Predictions of a model fitted to DFT for known or invented materials (not first-principles results)

Crystal  Space group  Case  Method  Result
ScPd2Sn  No. 225  (110) face  ML-RPBE  RPBE adsorption energy of O -1.17 eV
CsK2Cu3Ni2  No. 166  (0001) face  ML-BEEF-vdW, on RPBE's structures  S adsorption energy (BEEF-vdW) -1.64 eV
Co7Pt4Sb  I4/mmm  (110) surface  an ML model of the study of adsorption in HSE06+D4 (starting from r2SCAN's structures)  energy change on hydrogen adsorption using the HSE06 hybrid functional with Grimme's D4 dispersion -0.67 eV
filled skutterudite SrFe4Sb12  -  (100) face  ML-RPBE  RPBE adsorption energy of H -0.01 eV
Zr4RhIr  No. 97  (332) face  ML-RPBE  RPBE adsorption energy of H -0.90 eV
Mg5In5Ga2  No. 12  (13-2) face  ML-RPBE  RPBE adsorption energy of H 0.18 eV
Nb2VC2  No. 160  (0001) face  an ML model of the study of adsorption in HSE06 (starting from r2SCAN's structures)  O adsorption energy (HSE06) -2.54 eV
TbNi2Au2  I4/mmm  (103) surface  ML-RPBE  RPBE adsorption energy of H -0.31 eV
Au2In3  P-3m1  (01-11) surface  ML-r²SCAN  energy of hydrogen adsorption with the regularized-restored SCAN (r²SCAN) functional 0.31 eV
ZnTiSb2O6  No. 1  (120) face  an ML model of the study of adsorption in HSE06 (starting from r2SCAN+rVV10's structures)  HSE06 adsorption energy of CO -0.31 eV
TiCu2  No. 70  (011) face  an ML model of the study of adsorption in HSE06 (starting from r2SCAN+rVV10's structures)  H adsorption energy (HSE06) -0.77 eV
Ca3Ga2Si  Pnma  (010) surface  an ML model of the study of adsorption in HSE06 (starting from r2SCAN's structures)  O adsorption energy (HSE06) -1.94 eV
Ir13Pt3  Amm2  (131) surface  ML-r²SCAN  energy of oxygen adsorption with the regularized-restored SCAN (r²SCAN) functional 0.32 eV
IrBiFe  No. 14  (100) face  ML-r²SCAN  energy of hydrogen adsorption with the regularized-restored SCAN (r²SCAN) functional -0.34 eV
BeZnAg4Sn2Se2S6  No. 160  (11-20) face  an ML model of the study of adsorption in HSE06 (starting from r2SCAN's structures)  HSE06 adsorption energy of CO -0.48 eV
UPt7Ag2  No. 12  (100) face  ML-RPBE  *OH adsorption energy ΔE from RPBE 0.67 eV
chalcopyrite LiAlTe2  -  (110) face  ML-r²SCAN  energy of hydrogen adsorption with the regularized-restored SCAN (r²SCAN) functional 0.76 eV
W5TaSi12  Cmme  (001) surface  ML-RPBE  RPBE adsorption energy of N -0.92 eV
PtCu2Au6  No. 12  (100) face  an ML model of the study of adsorption in HSE06 (starting from r2SCAN's structures)  S adsorption energy (HSE06) -0.35 eV
Ti2AlC2  No. 187  (11-22) face  ML-r²SCAN  DFT-r2SCAN OOH adsorption energy 1.60 eV
Mg3In4Ni9N2  No. 115  (104) face  an ML model of the study of adsorption in HSE06 (starting from r2SCAN's structures)  F adsorption energy (HSE06) -1.16 eV
Sc2Pt5Ga  No. 55  (010) face  an ML model of the study of adsorption in HSE06+D4 (starting from r2SCAN's structures)  HSE06-D4 adsorption energy of CO -1.63 eV
Sr2NdAsO6  No. 14  (100) face  ML-RPBE  *CO adsorption energy ΔE from RPBE -0.62 eV
SiScTe  F-43m  (110) surface  ML-RPBE  RPBE adsorption energy of H -0.33 eV